Machine-learning estimates.

Compound & Space group & Functional & Intraband plasma frequency [eV] \\
\hline
Al₈Pd₂PtSr & R-3m, no. 166 & ML-r²SCAN & 4.6 \\
Ni₈ORh₁₆Ti₇ & P-3, no. 147 & ML-r²SCAN & 2.4 \\
Ga₈Mg₂Pt & P4/mmm, no. 123 & ML-r²SCAN & 7.1 \\
Ca4Cu3Al & Cm & ML-r²SCAN & 3.6 \\